Q: What does ML-r2SCAN+rVV10 give for the (0001) surface of MgHgCl4 (R-3m)?
A: The surface formation energy is 0.09 J/m².

Task: estimate the ML-r2SCAN meta-GGA result for the (2-1-16) IrBiO<sub>3</sub> surface (R-3).
Answer: surface formation energy 0.71 J/m²